The following values are all machine-learning estimates of the named functional's results, rather than calculations or measurements. Some random noise has been added.

The ML-HSE06 prediction for the association energy (energy released on pairing, with all species neutral) of an interstitial H atom as a nearest neighbour of substitutional Pd on the Ge site in Ge (Fd-3m) is 1.3 eV.
The ML-r2SCAN data give the energy of segregation (dopant at the optimal interface site minus dopant in the semiconductor) for Mg at a site normally held by Ge at an interface site in the Zr5Si3/Ge(110) stack (remark: an idealized interface) as -2.2 eV.
With the ML-r2SCAN functional, the segregation energy (final minus initial energy as the dopant leaves the semiconductor interior for the best interface site) for the N_Si substitutional defect at the plane of contact between ScGa3 and Si(110) (remark: an idealized interface) works out to -2.7 eV.
[ML-r2SCAN] The segregation energy (best interface site versus semiconductor bulk, negative values favour pile-up) for substitutional Al sitting between the amorphous Ta0.7Ga0.3O2.2 film and the Si(001) surface (remark: an idealized interface; a learned potential made the glass) is about -1.1 eV.
Result for a single Bi atom replacing Ga adjacent to H substituting for N in GaN (P63mc), ML-HSE06 level, neutral complex binding energy: 4.0 eV.
With the ML-r2SCAN functional, the dopant segregation energy (positive if the dopant prefers the semiconductor interior to every interface site) for an interstitial C atom at the interface of Si(110) with an overlayer of Ta (remark: an idealized interface) works out to -2.4 eV.
With ML-r2SCAN, the dopant segregation energy for the Ti_i defect located at the Si(001)/LaB6 boundary (remark: an idealized interface) is -1.9 eV.
With exchange and correlation described by ML-r2SCAN+rVV10, the work of separation (relaxed, with the impurity staying on whichever surface gives the lower energy) for the Ag(111)/orthorhombic perovskite-type LaGaO3(010) junction incorporating a sheet density of 8.8e14 C atoms per cm² (remark: this method failed a lab check: a work of adhesion's change between two substrates) is about 0.5 J/m².
Estimated neutral-pair binding energy (positive when the pair is more stable than its separate neutral parts) for Pd substituting for Ge paired with the Ag interstitial at nearest-neighbour distance in SiGe, ordered as zinc blende (the real alloy is random) (ML-HSE06): 2.18 eV.
Modelling a single Co atom replacing Si directly beside substitutional Bi in silicon with ML-HSE06, one finds that the binding energy (neutral pair relative to its separate neutral parts, positive if bound) is 1.67 eV.
